A fitted model's guesses for known or invented materials

- amorphous Zr68Nb32 oxide: ML-r2SCAN+rVV10 (remark: a learned potential made the glass) elastic modulus (E) 120 GPa
- 72ZnO-21GeO2-7MgO glass (mol%): ML-r2SCAN+rVV10 (remark: a learned potential made the glass) elastic modulus (E) 87 GPa
- amorphous Ga95Zr5 oxide: ML-r2SCAN+rVV10 (remark: a learned potential made the glass) elastic modulus (E) 119 GPa
- amorphous Ba58Hf27Ge8La7 oxide: ML-r2SCAN+rVV10 (remark: a learned potential made the glass) elastic modulus (E) 55 GPa
- amorphous W54Bi46 oxynitride with 10% N: ML-r2SCAN+rVV10 (remark: a learned potential made the glass) elastic modulus (E) 45 GPa
- amorphous aluminum hafnium oxynitride (Hf/(Al+Hf) = 0.31, N/(N+O) = 0.73): ML-r2SCAN+rVV10 (remark: a learned potential made the glass) elastic modulus (E) 190 GPa
- glassy Fe56Pd18La16Zr10: ML-r2SCAN meta-GGA (remark: a learned potential made the glass; the modulus is about 15% above a fully relaxed glass's) elastic modulus (E) 70 GPa
- glassy Fe76Mo7Zn5P12: ML-r2SCAN meta-GGA (remark: a learned potential made the glass; the modulus is about 15% above a fully relaxed glass's) elastic modulus (E) 143 GPa
- 59HfO2·29ZrO2·12SiO2 glass: ML-r2SCAN+rVV10 (remark: a learned potential made the glass) elastic modulus (E) 136 GPa
- 43.9In2O3-36SnO2-20.1WO3 glass (mol%): ML-r2SCAN+rVV10 (remark: a learned potential made the glass) elastic modulus (E) 102 GPa
- 69.9ZnO-16.1GeO2-7.5Ga2O3-6.5WO3 glass (mol%): ML-r2SCAN+rVV10 (remark: a learned potential made the glass) elastic modulus (E) 85 GPa
- amorphous Hf39Al38Si23 oxide: ML-r2SCAN+rVV10 (remark: a learned potential made the glass) elastic modulus (E) 126 GPa
- amorphous Mo53B26Ta21: ML-r2SCAN meta-GGA (remark: a learned potential made the glass; the modulus is about 15% above a fully relaxed glass's) elastic modulus (E) 223 GPa
- 78TiO2-22Sc2O3 glass (mol%): ML-r2SCAN+rVV10 (remark: a learned potential made the glass) elastic modulus (E) 129 GPa
- 40.8Al2O3-49.3SiO2-9.9MgO glass (mol%): ML-r2SCAN+rVV10 (remark: a learned potential made the glass) elastic modulus (E) 111 GPa
- glassy Zr56Al21Mo16P7: ML-r2SCAN meta-GGA (remark: a learned potential made the glass; the modulus is about 15% above a fully relaxed glass's) elastic modulus (E) 108 GPa
- Ta14As3Se83 glass: ML-r2SCAN+rVV10 (remark: a learned potential made the glass) elastic modulus (E) 18 GPa
- 40Al2O3-41.4HfO2-15.7ZnO-2.9Sc2O3 glass (mol%): ML-r2SCAN+rVV10 (remark: a learned potential made the glass) elastic modulus (E) 145 GPa
- 32.5B2O3-50.3BaO-17.2SiO2 glass (mol%): ML-r2SCAN+rVV10 (remark: a learned potential made the glass) elastic modulus (E) 44 GPa
- Ge15Sb15Se70 glass: ML-r2SCAN+rVV10 (remark: a learned potential made the glass) elastic modulus (E) 16 GPa
- Y6Ge43Sb7Se44 glass: ML-r2SCAN+rVV10 (remark: a learned potential made the glass) elastic modulus (E) 35 GPa
- Ti0.76La0.24O1.367N0.342 glass: ML-r2SCAN+rVV10 (remark: a learned potential made the glass) elastic modulus (E) 121 GPa
- Ba44Si56 glass (ρ = 1.738 g/cm³): ML-r2SCAN+rVV10 (remark: a learned potential made the glass) elastic modulus (E) 31 GPa
- Si0.86Mg0.14O0.54N0.88 glass: ML-r2SCAN+rVV10 (remark: a learned potential made the glass) elastic modulus (E) 180 GPa